Q: What does an ML model of a learned potential give for amorphous Si12Ge19Sb10S47Se12?
A: The mass per unit volume is 3.10 g/cm3.

Task: estimate the ML-HSE06 result for Al₂Ba₅As₆ (Pbam).
Answer: estimated band-gap energy 0.65 eV

Task: estimate the ML-r²SCAN result for Rb₃CsGe₂B₈O₁₈ (P1).
Answer: electron effective mass m* 0.62 m_e

Q: What does ML-r²SCAN give for NaLa4Al6O16 (Cmc21)?
A: The estimated band-gap energy is 0.00 eV.

Task: estimate the ML-r2SCAN+U result for Mo₂Rb₃O₈ (Fmmm).
Answer: electron effective mass m* 15.5 m_e

Q: What does ML-r2SCAN+rVV10 give for amorphous Si29Te59Se12 (remark: a learned potential made the glass)?
A: The modulus of elasticity in tension is 15.1 GPa.

Q: What does ML-HSE06+SOC give for the junction between InAlN (In fraction 0.125) and AlInN (Al fraction 0.125), strained to In₀.₀₆₂₅Al₀.₉₃₇₅N (0001) (remark: this method failed a lab check)?
A: The barrier height for electrons going from In₀.₁₂₅Al₀.₈₇₅N to Al₀.₁₂₅In₀.₈₇₅N is -1.58 eV.

Q: What does ML-r²SCAN give for the (01-13) surface of Cd2Ni2AlON3 (P3m1)?
A: The E_surf is 1.11 J/m².